Learned estimates of DFT results for materials that may not exist.

Crystal  Space group  Theory  Cohesive energy E_c [eV atom⁻¹]
Cr1 Cu2 Mo1 Rh4  R3m  ML-r2SCAN meta-GGA  4.9
F1 Hg4 S2  Cmcm  ML-r2SCAN meta-GGA  1.8
Co3 Ga9 Rh1 Sb3 Sc4  P-6  ML-r2SCAN meta-GGA  4.0
B1 Ba2 V3  P-6m2  ML-r2SCAN meta-GGA  3.9
Ga3 O4 V1  P4/mmm  ML-r2SCAN meta-GGA  4.8
KZnF3  Pnma  ML-r2SCAN+rVV10  3.9
Ge1 O1 S1 Se1  Pca21  ML-r2SCAN+rVV10  3.8
Ga3Hg5Sb10Se2  Cm  ML-r2SCAN meta-GGA  2.2
Ag16 In15 Po24 Ru1 Se8  P1  ML-r2SCAN+rVV10  2.9
C8 Se2 Ti9  R-3m  ML-r2SCAN meta-GGA  6.7
AuSnSbO3  P21/m  ML-r2SCAN+rVV10  4.3
Bi14 Cd1 Hg2 Pt3  I-43m  ML-r2SCAN+rVV10  2.9
B2 Ca3 O11 V2  C2/m  ML-r2SCAN meta-GGA  6.2
Ge1 Mn1 Ru1 Ti1  R3  ML-r2SCAN meta-GGA  5.0
TaIr5Y2  P4/mmm  ML-r2SCAN meta-GGA  7.2
As3 Ca1 Na2 Nb1  Pnma  ML-r2SCAN meta-GGA  3.5